Estimates for ideal, clean interfaces

1. P42/nmc HfO2(100) on Ama2 Sr2SnS4(010): ML-predicted r2SCAN+rVV10 work of separation 1.08 J m-2